Machine-learning estimates, not calculations

{"compound": "α-Ga(001) on a rhombohedral Sb(01-15) substrate", "method": "ML-estimated r2SCAN+rVV10", "work of separation [J m-2]": 0.78}
{"compound": "tetragonal Ti4O5(001) on a cubic TiW(110) [bcc (110)] substrate", "method": "ML-estimated r2SCAN+rVV10", "work of separation [J m-2]": 3.15}
{"compound": "hexagonal PtSn(10-10) on an orthorhombic NiGe(001) substrate", "method": "ML-estimated r2SCAN+rVV10", "work of separation [J m-2]": 2.44}
{"compound": "α-Ti3AlC2(0001) on a cubic MgAu(110) substrate", "method": "ML-estimated r2SCAN+rVV10", "work of separation [J m-2]": 3.27}
{"compound": "monoclinic Co2Al9(101) on a rhombohedral NaRhO2(0001) substrate", "method": "ML-estimated r2SCAN+rVV10", "remark": "this method failed a lab check: work of separation", "work of separation [J m-2]": 1.31}
{"compound": "orthorhombic ZrGe2(021) on an orthorhombic Cr3C2(001) substrate", "method": "ML-estimated r2SCAN+rVV10", "work of separation [J m-2]": 3.26}
{"compound": "MAX-phase Ti2AlN(10-10) on a rhombohedral PtTe(0001) substrate", "method": "ML-estimated r2SCAN+rVV10", "work of separation [J m-2]": 1.09}
{"compound": "I4/mcm Ta5Ge3(101) on P42/mnm MoO2(101)", "method": "ML-estimated r2SCAN+rVV10", "work of separation [J m-2]": 3.32}
{"compound": "hexagonal NbSe2(0001) on a tetragonal CuAu(110) substrate", "method": "ML-estimated r2SCAN+rVV10", "work of separation [J m-2]": 1.2}
{"compound": "orthorhombic Ru5Si3(010) on a PbFCl-type LaSF(101) substrate", "method": "ML-estimated r2SCAN+rVV10", "remark": "this method failed a lab check: work of separation", "work of separation [J m-2]": 1.56}
{"compound": "L21 Co2FeAl(110) on a tetragonal CdSnP2(110) substrate", "method": "ML-estimated r2SCAN+rVV10", "remark": "this method failed a lab check: work of separation", "work of separation [J m-2]": 2.53}
{"compound": "C2/m Sr2Ru3O10(10-1) on P212121 BaSiO3(001)", "method": "ML-estimated r2SCAN+rVV10", "remark": "this method failed a lab check: work of separation", "work of separation [J m-2]": 0.84}
{"compound": "hexagonal PtSb(10-11) on a tetragonal SrAu2O4(112) substrate", "method": "ML-estimated r2SCAN+rVV10", "remark": "this method failed a lab check: work of separation", "work of separation [J m-2]": 1.95}
{"compound": "cubic Ge(100) on a tetragonal SrWO4(101) substrate", "method": "ML-estimated r2SCAN+rVV10", "work of separation [J m-2]": 0.45}
{"compound": "rutile IrO2(110) on a wurtz-stannite Cu2MgSiS4(110) substrate", "method": "ML-estimated r2SCAN+rVV10", "remark": "this method failed a lab check: work of separation", "work of separation [J m-2]": 1.2}
{"compound": "orthorhombic ThS2(001) on an orthorhombic GeS(100) substrate", "method": "ML-estimated r2SCAN+rVV10", "work of separation [J m-2]": 0.44}
{"compound": "hcp Os(10-10) on a rhombohedral RbDyO2(10-11) substrate", "method": "ML-estimated r2SCAN+rVV10", "remark": "this method failed a lab check: work of separation", "work of separation [J m-2]": 1.28}
{"compound": "antifluorite Rh2P(111) on a cubic InSb(100) substrate", "method": "ML-estimated r2SCAN+rVV10", "remark": "this method failed a lab check: work of separation", "work of separation [J m-2]": 1.57}
{"compound": "cubic CoSi2(110) on an orthorhombic PtF4(010) substrate", "method": "ML-estimated r2SCAN+rVV10", "remark": "this method failed a lab check: work of separation", "work of separation [J m-2]": 3.43}
{"compound": "tetragonal Hf2Si(101) on a D0a TaNi3(001) substrate", "method": "ML-estimated r2SCAN+rVV10", "work of separation [J m-2]": 4.41}
{"compound": "Fd-3m LuRh2(111) on I41/amd Sn(101)", "method": "ML-estimated r2SCAN+rVV10", "work of separation [J m-2]": 2.98}
{"compound": "Pa-3 MgSe2(100) on Cmcm InBr(010)", "method": "ML-estimated r2SCAN+rVV10", "work of separation [J m-2]": 0.36}
{"compound": "Fm-3m Ir(100) on R-3 CaSnO3(10-14)", "method": "ML-estimated r2SCAN+rVV10", "remark": "this method failed a lab check: work of separation", "work of separation [J m-2]": 2.04}
{"compound": "cubic ScPd3(100) on a hexagonal Mg(0001) substrate", "method": "ML-estimated r2SCAN+rVV10", "work of separation [J m-2]": 3.18}
{"compound": "cubic Ge(110) on an orthorhombic BaPdS2(010) substrate", "method": "ML-estimated r2SCAN+rVV10", "work of separation [J m-2]": 0.69}
{"compound": "P63mc GaN(10-10) on P63/mmc K3Bi(10-10)", "method": "ML-estimated r2SCAN+rVV10", "work of separation [J m-2]": 0.91}
{"compound": "kesterite Cu2ZnSnS4(100) on an α-CdP2(110) substrate", "method": "ML-estimated r2SCAN+rVV10", "work of separation [J m-2]": 0.75}
{"compound": "cubic FeNi3(100) on a cubic NbC(100) substrate", "method": "ML-estimated r2SCAN+rVV10", "work of separation [J m-2]": 3.45}
{"compound": "P63/mmc Sr(0001) on P63/mmc GaS(0001)", "method": "ML-estimated r2SCAN+rVV10", "remark": "this method failed a lab check: work of separation", "work of separation [J m-2]": 0.91}
{"compound": "P-421m BaSe3(100) on Fm-3m GeTe(111)", "method": "ML-estimated r2SCAN+rVV10", "work of separation [J m-2]": 0.55}
{"compound": "tetragonal Sn(101) on a tetragonal TiAl(101) substrate", "method": "ML-estimated r2SCAN+rVV10", "work of separation [J m-2]": 2.16}
{"compound": "tetragonal MnIr(112) on a hexagonal ZnO(11-20) substrate", "method": "ML-estimated r2SCAN+rVV10", "remark": "this method failed a lab check: work of separation", "work of separation [J m-2]": 2.11}